Rough figures, taken from calculations and perturbed at random

Nb at the Zr position complexed with interstitial O (Nb_Zr–O_i) in monoclinic ZrO2 (#14) was studied in approximate DFT-HSE06 (remark: Nb_Zr–O_i(-3) is lower with its parts further apart; the host may rearrange around Nb_Zr–O_i(-3)), where its binding energy Eb (Nb_Zr⁻¹ + O_i⁻² -> (Nb_Zr-O_i)⁻³, isolated defects minus complex) equals -0.56 eV. Within approximate DFT-HSE06, O on C's site next to O on C's site in 3C-SiC (F-43m) is found to have a binding energy Eb (O_C⁺¹ + O_C⁺¹ -> (O_C-O_C)⁺², isolated defects minus complex) of 0.7 eV.